# Properties predicted by machine learning for possibly hypothetical materials (not calculations)

Q: What does ML-r²SCAN+rVV10 give for the rhombohedral KLaO₂(101̄1)/wurtz-stannite AgCd₂GaS₄(110) interface?
A: The interface dipole barrier is -2.5 eV.

Task: estimate the ML-r2SCAN meta-GGA result for MgZn2MoN4 (Pmn21) (at 300 K).
Answer: lattice thermal diffusivity 12 mm²/s